ML-r2SCAN gives GaSiCN (space group P3m1) (at 300 K) a 90% thermal conductivity accumulation frequency of 244 cm⁻¹. ML-r2SCAN predicts that Zn2P2S7 (space group C2) (at 300 K) has a 90% thermal conductivity accumulation frequency of 75 cm⁻¹. ML-r²SCAN+U gives FeSe(SeH) (space group Pmn2_1) (T = 300 K) a 90% thermal conductivity accumulation frequency of 117 cm⁻¹. ML-r²SCAN+U predicts that NiSi(BO3)2 (space group R-3) (T = 300 K) has a 90% thermal conductivity accumulation frequency of 303 cm⁻¹. ML-r2SCAN predicts that C8H10BaN2O7 (space group C2/c) (at 300 K) has a 90% thermal conductivity accumulation frequency of 133 cm⁻¹. ML-r²SCAN+rVV10 gives GdYF6 (space group C2) (T = 300 K) a 90% thermal conductivity accumulation frequency of 183 cm⁻¹. ML-r2SCAN predicts that MoCrF4 (space group P-1) (T = 300 K) has a 90% thermal conductivity accumulation frequency of 190 cm⁻¹. ML-r2SCAN predicts that Ca2HfO4 (space group Fd-3m) (T = 300 K) has a 90% thermal conductivity accumulation frequency of 171 cm⁻¹. ML-r2SCAN gives Al8As7N (space group F-43m) (T = 300 K) a 90% thermal conductivity accumulation frequency of 123 cm⁻¹. ML-r2SCAN gives Ba2Cu2Ge2S5 (space group C2/m) (T = 300 K) a 90% thermal conductivity accumulation frequency of 89 cm⁻¹. ML-r²SCAN+U gives Cu2Ge3O8 (space group C2/m) (T = 300 K) a 90% thermal conductivity accumulation frequency of 196 cm⁻¹. ML-r²SCAN+rVV10 predicts that Cs3Ta2Cl9 (space group P63/mmc) (at 300 K) has a 90% thermal conductivity accumulation frequency of 56.0 cm⁻¹. ML-r²SCAN+rVV10 predicts that yttrium(III) fluoride (space group R-3) (T = 300 K) has a 90% thermal conductivity accumulation frequency of 222 cm⁻¹. ML-r2SCAN predicts that RaPb2(CO3)2F2 (space group R-3m) (T = 300 K) has a 90% thermal conductivity accumulation frequency of 182 cm⁻¹. ML-r²SCAN+U predicts that AgMn4O8 (space group C2/m) (T = 300 K) has a 90% thermal conductivity accumulation frequency of 355 cm⁻¹. ML-r2SCAN predicts that Ba7SrCd8Ag8S20 (space group C2/c) (at 300 K) has a 90% thermal conductivity accumulation frequency of 89 cm⁻¹. ML-r2SCAN gives half-Heusler HfPtSn (T = 300 K) a 90% thermal conductivity accumulation frequency of 127 cm⁻¹. ML-r²SCAN+rVV10 gives Nd3AlS6 (space group Cmc21) (at 300 K) a 90% thermal conductivity accumulation frequency of 91 cm⁻¹. ML-r2SCAN gives LaYLuScSe2O4 (space group Cmcm) (T = 300 K) a 90% thermal conductivity accumulation frequency of 290 cm⁻¹. ML-r2SCAN gives VCeTeO6 (space group C2) (T = 300 K) a 90% thermal conductivity accumulation frequency of 180 cm⁻¹. ML-r²SCAN+rVV10 gives Ni3P2S8 (space group P-3m1) (T = 300 K) a 90% thermal conductivity accumulation frequency of 115 cm⁻¹. ML-r2SCAN gives BaZn(CO3)2 (space group P2_1/m) (T = 300 K) a 90% thermal conductivity accumulation frequency of 163 cm⁻¹. ML-r²SCAN+rVV10 gives dipotassium diselenide (space group P-62m) (T = 300 K) a 90% thermal conductivity accumulation frequency of 82 cm⁻¹. ML-r²SCAN+rVV10 gives Mg2SnTe4 (space group Pnma) (T = 300 K) a 90% thermal conductivity accumulation frequency of 69.2 cm⁻¹.